formula; symmetry; case; functional; formation energy [eV]
Ba2P2Se6; P21/c; neutral P vacancy, P-rich; ML-r2SCAN+rVV10; 2.73
MnCrSe4; Pm; neutral Se vacancy, Se-rich; ML-r2SCAN+rVV10; 1.27
Sr₂Lu₂ZnAg₂Te₇; #8; neutral point defect V_Te, in the tellurium-rich limit; ML-r²SCAN; 2.22
La2Pu2O7; Fd-3m; neutral O vacancy, O-rich; ML-r2SCAN+U; 5.00
Al₃PtSi₄; #11; neutral point defect V_Si, in the silicon-rich limit; ML-r²SCAN; 1.04
Li₂ZrWO₆; #7; neutral point defect V_O, in the oxygen-rich limit; ML-r²SCAN; 5.59
LaB₇C₃N₄; #176; neutral point defect V_N, in the nitrogen-rich limit; ML-r²SCAN; 6.51
LiSi₄N₁₀; #12; neutral point defect V_N, in the nitrogen-rich limit; ML-r2SCAN+U; 0.22
H₂TiN₂; #51; neutral point defect V_N, in the nitrogen-rich limit; ML-r²SCAN; 1.36
P3N5; C2/c; neutral P vacancy, P-rich; ML-r²SCAN; 7.04
Hf2Co6B; Fm-3m; neutral Hf vacancy, Hf-rich; ML-r²SCAN; 4.47
Cu₅GaO₄; #5; neutral point defect V_O, in the oxygen-rich limit; ML-r²SCAN; 2.80
Mg₂PdZn₃; #25; neutral point defect V_Mg, in the magnesium-rich limit; ML-r²SCAN; 1.22
Ba3Sc4O9; R-3m; neutral O vacancy, O-rich; ML-HSE06; 6.37
Y₃SiS₂; #164; neutral point defect V_Si, in the silicon-rich limit; ML-r²SCAN; 1.92
CuInSe2; I-42d; neutral Se vacancy, Se-rich; ML-r²SCAN; 2.39
SrGe₂P₂; #105; neutral point defect V_P, in the phosphorus-rich limit; ML-r²SCAN; 1.78
Tm2Ti2O7; Fd-3m; neutral O vacancy, O-rich; ML-r²SCAN; 5.39
CdGeP₂; #122; neutral point defect V_P, in the phosphorus-rich limit; ML-r²SCAN; 2.03
KBa₇Bi₄Sc₄O₂₄; #215; neutral point defect V_O, in the oxygen-rich limit; ML-r²SCAN; 0.03
SnSb2Te4; C2/m; neutral Sb vacancy, Sb-rich; ML-r2SCAN+rVV10; 0.58
Sc₂ZrInO; #123; neutral point defect V_O, in the oxygen-rich limit; ML-r²SCAN; 6.27
cubic double perovskite Sr₂MgMoO₆; -; neutral point defect V_Mo, in the molybdenum-rich limit; ML-r²SCAN; 14.84
Rh₅Ir₃; #65; neutral point defect V_Ir, in the iridium-rich limit; ML-r²SCAN; 1.70